Estimates for ideal, clean interfaces

| Crystal | Theory | Remark | Ideal work of separation (W_sep) [J/m^2] |
|---|---|---|---|
| cubic CoSi2(111) on a cubic ScPtSb(110) substrate | ML-estimated r²SCAN+rVV10 | this method failed a lab check: work of separation | 2.12 |
| Fm-3m InTe(100) on Fm-3m GeTe(110) | ML-estimated r²SCAN+rVV10 | this method failed a lab check: work of separation | 0.49 |